Values estimated by a neural network for possibly hypothetical materials (not simulated directly).

According to ML-r2SCAN on a learned potential's paths, Zr migration by the interstitial mechanism in ZrTiO4 [I41/a] (charge: 4, path: the easiest) has a migration barrier of 2.30 eV.

According to ML-HSE06 + SOC, the AlAs1−xPx (x = 0.5)/InxGa1−xAs (x = 0.5) interface grown on Si0.375Ge0.625(001) (remark: this method failed a lab check) has a hole barrier from the first layer into the second of -0.99 eV.

According to ML-PBEsol, NbGeSn [P-1] has a shear modulus of 76 GPa.

At the ML-r2SCAN level, the TiMn3(10-12) surface [P3m1] shows a work function of 3.92 eV.

According to ML-r2SCAN, Mg and Ni on each other's sites in Mg3ZnCu3Ni9O16 [P21/m] (charge: 0) has an energy to exchange two nearby atoms of -0.08 eV.

According to ML-HSE06, a vacancy on the Zn sublattice in ZnBeGe2N4 [I-4] (remark: further charges may be stable) has a transition level above valence band (0/-1) of 1.09 eV.

According to ML-r2SCAN, quasi-harmonic to first order, Sc2ZnTe [Pmmn] has a mean linear thermal expansion at 300 K by r2SCAN of 14.0 10⁻⁶/K.

According to ML-r2SCAN, Fe7Co6Ru7 [P-1] has a bulk modulus of 216 GPa.

At the ML-r2SCAN+U level, MgMnF4 [P-4n2] (at 300 K) shows an isotopically pure lattice thermal conductivity of 6.8 W/(m K).

According to ML-r2SCAN+rVV10, Mg14Sb9 [R-3m] has a formation energy of -0.41 eV/atom.

At the ML-r2SCAN+rVV10 level, Be2MnHfSe5 [Cmc21] shows a hole mass of 1.04 m_e.

According to ML-r2SCAN, Y and Al on each other's sites in Y5AgAl4 [P4/mmm] (charge: 0) has an energy to exchange two nearby atoms of 1.76 eV.

According to ML-r2SCAN, the Hf6Ti2Cd3HgO20(2 0 1) surface [C2] (from the bulk band edges) has an ionization potential of 6.82 eV.

According to ML-r2SCAN, a Ni3Tc/HfSiO4 stack (remark: a learned potential made the glass; this method failed a lab check) has an effective work function of 4.56 eV.

According to ML-r2SCAN, largely disordered Ta3Sr on amorphous Al2O3 with 4.5 O/nm² between them (remark: a learned potential made the glass; this method failed a lab check) has an effective work function of 3.17 eV.

At the ML-r2SCAN+rVV10 level, the BeO(11-20) [P63mc]/TiGe2(010) [Fddd] interface (remark: this method failed a lab check) shows a work of separation of 0.59 J/m².

At the ML-r2SCAN+rVV10 level, silver gallium selenide (AgGaSe2) [P2/m] (remark: without LO-TO splitting) shows a highest zone-center phonon of 288 cm-1.

At the ML-r2SCAN level, Pa2O4S [R-3m] shows an electron effective mass of 4.1 m_e.

According to ML-r2SCAN, RuSeS [P213] has a static dielectric constant of 18.8.

At the ML-r2SCAN level, LaIrC2 [P41] shows a predicted band gap of 0.00 eV.

At the ML-r2SCAN level, the Hf2Sn(1 0 2) surface [I4/mmm] shows a work function of 4.06 eV.

At the ML-r2SCAN with hybrid band edges level, the HfSi/InAs interface (remark: a learned potential made the glass; this method failed a lab check) shows an electron barrier of 2.13 eV.

At the ML-r2SCAN+rVV10 level, MgZr3Bi2 [C2/m] shows a shear modulus of 32.9 GPa.

At the ML-HSE06 level, the K3CeF7(1 0 0) surface [Cm] (from the bulk band edges) shows an ionization potential of 8.04 eV.

At the ML-r2SCAN level, GdZr5O12 [P1] shows a formation energy of -3.60 eV/atom.

According to ML-r2SCAN+rVV10, the CaGe2O5(100) [P-1]/IrO2(110) [P42/mnm] interface (remark: this method failed a lab check) has a work of separation of 1.66 J/m².

According to ML-r2SCAN+U, C3O4 [I41/amd] (remark: without LO-TO splitting) has a highest zone-center phonon of 1938 cm-1.

According to ML-r2SCAN+rVV10 with HSE06 band edges, Fm-3m Pt(111) on P21/c Ba2Bi2O5(10-1) (remark: this method failed a lab check) has an electron barrier of 1.37 eV.

At the ML-r2SCAN level, the Ir2CrMn(2 1 0) surface [Fm-3m] shows a work function of 4.44 eV.

According to ML-HSE06, GaGeAs [Pmn21] has a predicted band gap of 0.98 eV.

According to ML-r2SCAN, the (110) surface of La3AsS3 [P213] (from the bulk band edges) has an ionization potential of 4.71 eV.

According to ML-HSE06 + SOC, the In0.5Al0.0625Ga0.4375As/MgSe interface grown on GaSb(001) (remark: this method failed a lab check) has a hole barrier from the first layer into the second of 1.77 eV.